Estimates, from a fitted model

Each compound, then its ML-estimated hardness H [gigapascals]
Ag3Si 3.73
Nb3FeMo12 6.9
PNi6 4.71
Sr3Ta2Ga2SiO9 8.7
NdRh3O 5.5
Tl4SiC4 3.01
ZrNbTaTiVIr5 9.0
Cs2Sn3AgSe8 1.23
Co3O 4.74
Nb0.51Ti0.49C 30.4
Zr0.93Ti0.07 1.88
Sr0.95Sn0.05LuCuS3 2.98
Al6P 3.87
Ta0.01Ti0.05Nb1.7Fe0.3Pb0.95O6 (space group R3) 4.80
ZrVCoC3 15.4
Al12O 2.89
AsIr3 6.5
FeNiAgPd 2.28
Ti2Al0.8Sn0.2C 5.4
SrKGdS3 1.84
Rh0.832Ni0.208Si1.93 11.6
Ta0.43W0.57C 17.0
Ni5Sb 3.80
Nd2MgGe5Rh12C12 9.7
Ti0.05Nb0.95C 24.5
Ir0.78Cu0.22O2 12.2
Ti3Cl 4.35
YAs2H4 2.94
Eu3Y5O12 9.4
Nd7SrCuSe3Te8 2.48
Ca3Sn 1.68
Si2B (space group I4/mcm) 15.3